Estimates, from a fitted model

The ML-estimated energy gap of KTl2PS4 is generally given as 2.64 eV.

The ML-estimated energy gap of GaGeSe is generally given as 1.43 eV.